Estimated by a model fitted to DFT

According to ML-r2SCAN+rVV10, C2/c Li3TaO4(001) on I-4 ZnAl2Te4(100) has an interface separation energy of 0.25 J/m^2.

According to ML-r2SCAN+rVV10, a CuPd(110)/TaSi<sub>2</sub>(10−11) stack (remark: this method has passed no lab check, and failed one on pairs that react) has a work of interfacial separation per unit area of 3.95 J/m^2.

According to ML-r2SCAN+rVV10, P21/m TaSe3(001) on P6/mmm YSi2(11-20) has an interface separation energy of 0.72 J/m^2.

According to ML-r2SCAN+rVV10, P63/mmc C(0001) on P21/m TiS3(001) (remark: this method failed a lab check: work of separation) has an interface separation energy of 0.33 J/m^2.

According to ML-r2SCAN+rVV10, Co(0001) on Hf-ended HfB2(0001) (aluminium diboride structure) (remark: this method has passed no lab check, and failed one on pairs that react) has a work of interfacial separation per unit area of 5.18 J/m^2.

According to ML-r2SCAN+rVV10, P63/mmc MnBi(10-10) on P63/mmc NiAs(10-10) has an interface separation energy of 1.25 J/m^2.

According to ML-r2SCAN+rVV10, Pm-3m ZrRh<sub>3</sub>(100)/Im-3m Mo(100) has an interface separation energy of 5.03 J/m^2.

At the ML-r2SCAN+rVV10 level, Pm-3m YMg(111)/P6<sub>3</sub>/mmc Hf<sub>2</sub>S(0001) shows an interface separation energy of 2.68 J/m^2.

According to ML-r2SCAN+rVV10, R-3m NaLuS<sub>2</sub>(0001)/Pmn2<sub>1</sub> Cu<sub>2</sub>CdSiSe<sub>4</sub>(010) has an interface separation energy of 0.36 J/m^2.

According to ML-r2SCAN+rVV10, Fm-3m YB<sub>12</sub>(100)/Fm-3m ZrB<sub>12</sub>(100) has an interface separation energy of 6.04 J/m^2.

According to ML-r2SCAN+rVV10, Ama2 Sr<sub>2</sub>SnS<sub>4</sub>(010)/R-3m BaTiF<sub>6</sub>(01-12) has an interface separation energy of 0.55 J/m^2.

At the ML-r2SCAN+rVV10 level, I-4 Ti<sub>3</sub>Ge(101)/Cmcm Ta<sub>3</sub>N<sub>5</sub>(001) (remark: this method failed a lab check: work of separation) shows an interface separation energy of 3.4 J/m^2.